Neural-network predictions for materials that may not exist

[ML-DFT (r2SCAN)] lithium uranium molybdenum oxide (Li2UMo2O10) [No. 2]: electronic permittivity = 3.27
[ML-hybrid DFT (HSE06)] potassium copper fluoride (K2CuF4) [No. 139]: electronic permittivity = 2.10
[ML-DFT (r2SCAN)] InSc3N4 [Cm]: electronic permittivity = 6.52
[ML-hybrid DFT (HSE06)] strontium chromium fluoride (Sr2CrF8) [No. 12]: electronic permittivity = 2.28
[ML-r²SCAN+U and HSE06] BiInO2(OH)2 [No. 8]: electronic permittivity = 4.23
[ML-hybrid DFT (HSE06)] SmVO4 [I41/a]: electronic permittivity = 4.31
[ML-hybrid DFT (HSE06)] MgSc2S4 [Cmc21]: electronic permittivity = 6.20
[ML-DFT (r2SCAN)] YMgAlGeO6 [No. 150]: electronic permittivity = 3.43
[ML-DFT (r2SCAN)] BaDy2Te4 [Pnma]: electronic permittivity by r2SCAN = 7.55
[ML-PBEsol+U] La2CoMnO6 [R-3]: electronic permittivity = 7.95
[ML-hybrid DFT (HSE06)] CsLiSc3GaO7 [No. 79]: electronic permittivity = 3.50
[ML-DFT (r2SCAN)] C18H22N2O4 [P-1]: electronic permittivity = 2.82